## SrRh<sub>2</sub>SnAs (P4/nmm, no. 129)
ML-r2SCAN results
G-modulus: 38.4 GPa

## Th2C3 (I-43d), (110) surface
ML-r2SCAN+rVV10 results
surface formation energy: 1.54 J m⁻²

## Pt2RhGa (Fmmm)
ML-r2SCAN results
G-modulus: 71 GPa

## Mg<sub>3</sub>BeS<sub>4</sub> (I-42m, no. 121), sulfur-on-magnesium antisite defect (S<sub>Mg</sub>)
ML-r2SCAN with HSE06 band edges results
remark: further charges may be stable
acceptor level (0/1-) above E<sub>v</sub>: 2.39 eV